At the ML-r²SCAN level, dilute-limit Hf incorporation in Sn (I4_1/amd, no. 141) shows a heat of solution from its element of 0.7 eV.
At the ML-r²SCAN level, dilute-limit Ir incorporation in bct In shows a heat of solution from its element of 0.8 eV.